Estimated by a model fitted to DFT

Within ML-estimated r2SCAN+rVV10, the Pb(100) (Fm-3m)/Nb3Si2(111) (P4/mbm) interface is found to have an ideal work of separation of 2.19 J/m^2.
Within ML-estimated r2SCAN+rVV10, the NbSe2(0001) (P63/mmc)/Ta4AlC3(0001) (P63/mmc) interface is found to have an ideal work of separation of 2.26 J/m^2.
Within ML-estimated r2SCAN+rVV10, the Pt3Ge(101) (I4/mcm)/AlPO4(10-10) (P3121) interface (remark: this method failed a lab check: work of separation) is found to have an ideal work of separation of 0.67 J/m^2.
Within ML-estimated r2SCAN+rVV10, Ti-terminated Ti3SiC2(0001) (312 MAX type) covered by Ta(110) (remark: this method has passed no lab check, and failed one on pairs that react) is found to have an ideal work of separation of 4.7 J/m^2.
Within ML-estimated r2SCAN+rVV10, the TiO(201) (C2/m)/Ti4O5(101) (I4/m) interface is found to have an ideal work of separation of 2.54 J/m^2.
ZnWO4(010) (wolframite type) covered by TiAl(101) was studied in ML-estimated r2SCAN+rVV10 (remark: this method failed a lab check: a work of adhesion's change between two substrates), where its ideal work of separation equals 2 J/m^2.
the NaYS2(0001) (R-3m)/HfSiO4(100) (I41/amd) interface was studied in ML-estimated r2SCAN+rVV10, where its ideal work of separation equals 0.47 J/m^2.
Within ML-estimated r2SCAN+rVV10, the CoPt(001) (P4/mmm)/V8N(110) (P42/mnm) interface is found to have an ideal work of separation of 5.15 J/m^2.
Within ML-estimated r2SCAN+rVV10, R-3m CdCN2(01-12) on P42/mnm GeO2(110) is found to have an ideal work of separation of 0.81 J/m^2.
P63/mmc VP(10-10) on Fm-3m Al(100) was studied in ML-estimated r2SCAN+rVV10, where its ideal work of separation equals 2.14 J/m^2.
Within ML-estimated r2SCAN+rVV10, P42/mnm Ti2N(110) on P-3m1 Hf2N2S(0001) (remark: this method failed a lab check: work of separation) is found to have an ideal work of separation of 3 J/m^2.
Pb(111) on WSi2(110) (molybdenum disilicide structure) was studied in ML-estimated r2SCAN+rVV10 (remark: this method has passed no lab check, and failed one on pairs that react), where its ideal work of separation equals 1.53 J/m^2.
Within ML-estimated r2SCAN+rVV10, the ScNi2(110) (Fd-3m)/CaZrO3(001) (Pnma) interface (remark: this method failed a lab check: work of separation) is found to have an ideal work of separation of 2.07 J/m^2.
P63/mmc InSe(0001) on Fm-3m ZrO2(110) was studied in ML-estimated r2SCAN+rVV10, where its ideal work of separation equals 0.52 J/m^2.
the Au(111) (Fm-3m)/GdTaO4(010) (P2/c) interface was studied in ML-estimated r2SCAN+rVV10 (remark: this method failed a lab check: work of separation), where its ideal work of separation equals 0.55 J/m^2.
Within ML-estimated r2SCAN+rVV10, R-3m YOF(01-12) on I-42d SiO2(110) is found to have an ideal work of separation of 2.09 J/m^2.
Within ML-estimated r2SCAN+rVV10, the Ti2AlN(0001) (P63/mmc)/YIr2(111) (Fd-3m) interface is found to have an ideal work of separation of 4.2 J/m^2.
Within ML-estimated r2SCAN+rVV10, ReB2(11−20) (rhenium diboride type) covered by Ni(001) (remark: this method has passed no lab check, and failed one on pairs that react) is found to have an ideal work of separation of 4.89 J/m^2.
the Nb3Se4(10-10) (P63/m)/AlGaAs2(100) (P-4m2) [zincblende (110)] interface was studied in ML-estimated r2SCAN+rVV10 (remark: this method failed a lab check: work of separation), where its ideal work of separation equals 0.97 J/m^2.
Ti-terminated Ti2SC(0001) (211 MAX type) covered by Cu(001) was studied in ML-estimated r2SCAN+rVV10 (remark: this method has passed no lab check, and failed one on pairs that react), where its ideal work of separation equals 3.94 J/m^2.
P63/mmc AuSn(10-10) on P-3m1 CaMg2As2(0001) was studied in ML-estimated r2SCAN+rVV10 (remark: this method failed a lab check: work of separation), where its ideal work of separation equals 0.86 J/m^2.
Within ML-estimated r2SCAN+rVV10, the Cr3C2(001) (Pnma)/Pr2O2S(01-11) (P-3m1) interface (remark: this method failed a lab check: work of separation) is found to have an ideal work of separation of 1.67 J/m^2.
Within ML-estimated r2SCAN+rVV10, Pbcn W2C(010) on Cmcm YGe(111) is found to have an ideal work of separation of 3.42 J/m^2.
Within ML-estimated r2SCAN+rVV10, the MgSe(100) (Fm-3m)/Na3AgO2(001) (Ibam) interface is found to have an ideal work of separation of 0.47 J/m^2.